Within ML-r²SCAN+rVV10, the (010) surface of La3ScO7 (space group Cmcm) is found to have a specific surface energy of 0.9 J/m².
amorphous Hf78Ge22 oxide was studied in ML-r²SCAN with HSE06's shift (remark: a learned potential made the glass; this method failed a lab check), where its estimated optical gap E$_{opt}$ from Tauc extrapolation equals 5.3 eV.
Within ML-r²SCAN with HSE06 band edges, an antimony interstitial in ordered Mg$_{0.875}$Zn$_{0.125}$SiSb$_2$ (space group No. 33) (growth conditions giving the lowest defect formation energy) (remark: further charges may be stable) is found to have a formation energy (E$_F$ = E$_g$/2) of 2.0 eV.
Within ML-r²SCAN+rVV10, Zr(0001) on Ga2O3(100) (β-gallia structure) (remark: this method failed a lab check) is found to have an interface separation energy of 2.5 J/m².
Sr$_8$Hf$_3$Zr$_4$SnO$_{24}$ (space group No. 2) was studied in ML-HSE06, where its estimated E$_g$ equals 5.8 eV.
amorphous BiSiHfO$_x$ (Bi:Si:Hf = 55:30:15) was studied in ML-r²SCAN+rVV10 (remark: a learned potential made the glass), where its density equals 7.1 g cm⁻³.
Within ML-r2SCAN, CoPt$_3$Al$_4$ (space group No. 229) is found to have an E$_f$ of -0.9 eV atom⁻¹.
amorphous Si60Ta27Sr13 oxide was studied in ML-r2SCAN (remark: a learned potential made the glass), where its estimated gap with tail states equals 4.0 eV.
Co3Ag on amorphous ZrO2 was studied in ML-r2SCAN (remark: a learned potential made the glass; this method failed a lab check), where its effective work function equals 4.1 eV.
Within ML-r²SCAN+rVV10, the Ba$_5$Pd$_4$S (110) surface (space group No. 115) is found to have a WF of 2.4 eV.
Within ML-HSE06 with spin–orbit coupling, the In$_{0.1875}$Al$_{0.8125}$P/GaAs$_{0.875}$Sb$_{0.125}$ interface, coherently strained to (001)-oriented InAs (remark: this method failed a lab check) is found to have a conduction band discontinuity ΔE$_c$ (positive if higher in the second layer) of -0.4 eV.
the Sr$_9$Bi$_2$Te$_6$ (111) surface (space group No. 63) was studied in ML-r²SCAN+rVV10, where its ionization potential equals 3.6 eV.
Ca$_3$Mn$_2$O$_7$ (space group No. 139) was studied in ML-HSE06, where its electronic contribution to the dielectric constant equals 5.5.
the ZrMoC$_2$ (100) surface (space group No. 12) was studied in ML-r2SCAN, where its WF equals 4.0 eV.
SbSeI (space group No. 62) was studied in ML-HSE06, where its estimated E$_g$ equals 1.9 eV.
amorphous Ge–As–S (33 at.% Ge, 24 at.% As and 43 at.% S) was studied in an ML model of a learned potential, where its density equals 3.6 g cm⁻³.